| compound | space group | system | functional | heat capacity weighted anharmonic linewidth percent of frequency |
|---|---|---|---|---|
| strontium cobalt manganese oxide Sr₉Co₂Mn₅O₂₁ | C2/c | evaluated at temperature T = 300 K | ML-r2SCAN+U | 3.03 |
| cadmium strontium iron oxide Cd₂Sr₂Fe₄O₁₁ | Cmmm | evaluated at temperature T = 300 K | ML-r2SCAN+U | 4.03 |